Formula  Method  Remark  Schottky barrier Φn [eV]
ScNiGa2 in contact with Ga2AsSb (110)  ML-r2SCAN with HSE06 band edges  this method failed a lab check  0.0
WRh3 on Ge(110)  ML-r2SCAN with HSE06 band edges  this method failed a lab check  0.6
vanadium dihydride in contact with AlGaAs2 (001)  ML-r2SCAN with HSE06 band edges  this method failed a lab check  0.8
Nb4N5 in contact with Ga2AsSb (001)  ML-r2SCAN with HSE06 band edges  this method failed a lab check  0.2
HfW2 in contact with aluminum nitride (000-1)  ML-r2SCAN with HSE06 band edges  this method failed a lab check  1.2
ScRh3 in contact with cadmium selenide (0001)  ML-r2SCAN with HSE06 band edges  this method failed a lab check  -0.5
Ti3Pd5 on Ga2AsP(001)  ML-r2SCAN with HSE06 band edges  this method failed a lab check  1.0
HfZn2 in contact with silicon (111), with In segregated at the interface  ML-r2SCAN with HSE06 band edges  this method failed a lab check  0.4
thallium in contact with c-BN (110)  ML-r2SCAN with HSE06 band edges  this method failed a lab check  1.8
Pt5Ga3 in contact with indium phosphide (001)  ML-r2SCAN with HSE06 band edges  this method failed a lab check  0.4
AgZn on H-terminated diamond(111)  ML-r2SCAN with HSE06 band edges  this method failed a lab check  4.8
YB2 on In2AsP(001)  ML-r2SCAN with HSE06 band edges  this method failed a lab check  -0.2
WNi4 on Si(001), with segregated Ag  ML-r2SCAN with HSE06 band edges  this method failed a lab check  0.6
LaPd3 in contact with InAlAs2 (001)  ML-r2SCAN with HSE06 band edges  this method failed a lab check  0.4
HfPd3 in contact with silicon (111), with F segregated at the interface  ML-r2SCAN with HSE06 band edges  this method failed a lab check  0.6
PdGa5 on CdTe(001)  ML-r2SCAN with HSE06 band edges  this method failed a lab check  0.3
NiAs2 on Si(001)  ML-r2SCAN with HSE06 band edges  this method failed a lab check  0.6
Ti3Ir in contact with InGaAs2 (110)  ML-r2SCAN with HSE06 band edges  this method failed a lab check  -0.2
Ta5Sb4 in contact with gallium nitride (10-10)  ML-r2SCAN with HSE06 band edges  this method failed a lab check  0.8
ZrPd3 in contact with AlGaN2 (10-10)  ML-r2SCAN with HSE06 band edges  this method failed a lab check  1.8
SrVO3 in contact with 4H-SiC (000-1)  ML-r2SCAN with HSE06 band edges  this method failed a lab check  2.5
dicopper antimonide in contact with β-Ga2O3 (001)  ML-r2SCAN with HSE06 band edges  this method failed a lab check  1.1
Nb3Te in contact with AlGaN2 (0001)  ML-r2SCAN with HSE06 band edges  this method failed a lab check  1.3
Ta2AlC on Si(110)  ML-r2SCAN with HSE06 band edges  this method failed a lab check  0.3